At the ML model of a dielectric-dependent hybrid + SOC level, the BaSn0.25Ti0.75O3–yttrium orthoaluminate heterointerface, strained to LaGaO3 (001) (remark: this method failed a lab check) shows a ΔE_c (YAlO3 relative to BaSn0.25Ti0.75O3) of 3.31 eV.

At the ML-HSE06 on a learned potential's paths level, migration of the Sc vacancy in GdSc3O6 [P2_1/c] (ion charge: 3, path: the easiest) shows a migration barrier E_m of 2.15 eV.